Surrogate-model predictions

| Formula | Space group | Case | Method | Result |
|---|---|---|---|---|
| 4H-SiC | - | substitutional Y on the C sublattice beside a Mg atom occupying a Si site | surrogate HSE06 | energy lowering upon pairing, Mg_Si(-1) + Y_C(+2) → Mg_Si–Y_C(+1) 3.13 eV |
| ferroelectric orthorhombic HfO2 | - | In_Hf-Y_Hf complex | ML-predicted HSE06 | defect-pair binding energy for In_Hf(-1) + Y_Hf(-1) → In_Hf–Y_Hf(-2) -0.14 eV |
| silicon | - | interstitial Cl atom as a nearest neighbour of an extra Fe atom between lattice sites | ML-HSE06 | binding energy for all-neutral constituents 0.7 eV |
| α-Al2O3 | - | first-neighbour pair formed by Li occupying one Al site and substitutional Te on the O site | ML-HSE06 | E_B (neutral) 4.21 eV |
| crystalline InGaZnO4, with Ga and Zn ordered in rows | - | substitutional Nb on the Zn site paired with Fe at a site normally held by In at nearest-neighbour distance | ML-HSE06 | binding energy of the complex formed via Fe_In(0) + Nb_Zn(+2) → Fe_In–Nb_Zn(+2) 0.58 eV |
| wurtzite GaN | - | interstitial C next to interstitial Ga | ML-predicted HSE06 | pair binding energy for a Fermi level at the valence band's top -1.61 eV |
| germanium | - | P substituting for Ge paired with Zn in place of one Ge atom | ML-predicted HSE06 | charge-conserving binding energy for P_Ge(+1) + Zn_Ge(-2) → P_Ge–Zn_Ge(-1) 0.9 eV |
| zinc-blende GaAs | - | Cu_Ga-Sb_Ga pair | ML-predicted HSE06 | binding energy for all-neutral constituents 3.14 eV |
| cubic diamond (C) | - | vacancy of C next to interstitial F | ML-HSE06 | binding energy evaluated at mid-gap 3.8 eV |
| anatase TiO2 | I41/amd | extra, interstitial H atom beside a Cl_i interstitial | ML-predicted HSE06 | energy gain upon Cl_i(+1) + H_i(+1) → Cl_i–H_i(+2) 0.11 eV |
| α-quartz SiO2 | - | Cd_Si-Y_Si complex | surrogate HSE06 | fixed-charge binding energy (q = 0) 1.83 eV |
| wurtzite AlN | - | Fe_Al-Cr_i complex | ML-estimated HSE06 | binding energy of the complex formed via Fe_Al(-1) + Cr_i(0) → Fe_Al–Cr_i(-1) 1.05 eV |